## AuCLa3 [C2/m]
ML-HSE06 hybrid DFT results
predicted band-gap energy: 0.00 eV

## RbEuMoSeO8 [P-1]
ML-r2SCAN meta-GGA results
electron band mass: 32 m_0

## AgNa2S4Ta [Fddd], (1 0 1) facet, from the bulk band edges
ML-r2SCAN+rVV10 results
ionization energy: 5.09 eV

## CaLa2P [R-3m]
ML-r2SCAN+rVV10 results
E_f: -0.85 eV per atom